Surrogate-model predictions for known or invented materials (not first-principles results).

With ML-DFT (r2SCAN), we obtain for Pr7Ta5Co3Ni3 (No. 123) a modulus of elasticity in shear of 32.8 GPa.